A: NdRb3K6Te4Cl4 has an ML-estimated refractive index of 1.88. A: europium tribromide has an ML-estimated refractive index of 1.91.